Surrogate-model predictions

Crystal  Theory  Remark  Work of separation per unit area [J m⁻²]
WSi₂(110) grown on Dy₂O₂Te(101)  ML-estimated r2SCAN+rVV10  this method failed a lab check: work of separation  1.3
TiSi₂(010) [Fddd] grown on TaAs(103)  ML-estimated r2SCAN+rVV10  -  2.1